Surrogate-model predictions

| crystal | functional | remark | work of interfacial separation [J/m2] |
|---|---|---|---|
| Pm-3m ErMg(111)/Pm-3m lanthanum tristannide (111) stack | ML-predicted r2SCAN+rVV10 | - | 2 |
| Pm-3m LaSn3(110) on I-42d AgGaTe2(101) | ML-predicted r2SCAN+rVV10 | this method failed a lab check: work of separation | 1.04 |